Learned estimates of DFT results

When the (100) facet of O$_7$Ru$_2$Si [P2$_1$] is calculated with ML-r²SCAN, the surface energy is 0.97 J/m2. We ran ML-r²SCAN on As$_6$Cu$_6$Y [Immm] and found that its shear modulus is 40.0 GPa. When the PbTiO$_3$/KSbO$_3$ heterojunction grown on SrTiO$_3$(001) is calculated with an ML model of a dielectric-dependent hybrid + SOC (remark: this method failed a lab check), the hole barrier from the first layer into the second is 1.53 eV. When Ac3DyHf2S10 [C2/c] is calculated with ML-r2SCAN and r2SCAN+rVV10, the static dielectric constant is 23.4. When the (100) facet of LaMgO$_6$SrTa [F$\bar{4}$3m] is calculated with ML-r²SCAN, the ionization potential is 4.88 eV. We ran ML-r2SCAN+rVV10 on CuLi$_3$Na$_2$O$_4$ [I$\bar{4}$3m] and found that its formation energy is -1.57 eV/atom. When germanium on the oxygen site in Au$_2$O$_7$Se$_2$ [Pba2] is calculated with ML-r2SCAN+rVV10 with HSE06 band edges (remark: further charges may be stable), the transition level above valence band (0/-1) is 2.17 eV. When O$_5$TiVZn [C2/c] is calculated with ML-HSE, the electronic permittivity is 4.92. We ran ML-r2SCAN+rVV10 on single-layer Bi$_2$Se$_3$/NiSi$_2$(111) and found that its unrelaxed work of separation is 0.48 J/m². We ran ML-r2SCAN+rVV10 with HSE06 band edges on the TaN(10$\bar{1}$0) (P$\bar{6}$m2)/GeF$_2$(011) interface (remark: this method failed a lab check) and found that its electron barrier is 3.24 eV. When AlAs(110)/Bi$_2$TeO$_6$(110) is calculated with ML-r2SCAN+rVV10 with HSE06 band edges, the valence offset (film less substrate) is 2.12 eV. When the (0001) facet of Al$_3$Cl$_{12}$Tb [P3$_1$12] is calculated with ML-r2SCAN+rVV10, the surface energy is 0.08 J/m2.